A fitted model's guesses for known or invented materials.

amorphous Cu–W–Al (51 at.% Cu, 26 at.% W and 23 at.% Al) by ML-r2SCAN (remark: a learned potential made the glass; the modulus is about 15% above a fully relaxed glass's) => Young's modulus 132 GPa